Machine-learning estimates, not calculations

Cmcm NiB(111) on Pm-3m HoHg(110)
functional: surrogate r2SCAN+rVV10
ideal work of separation: 2.84 J m⁻²

RuB₂ (001) on a MoP (0001) substrate
functional: surrogate r2SCAN+rVV10
ideal work of separation: 4.8 J m⁻²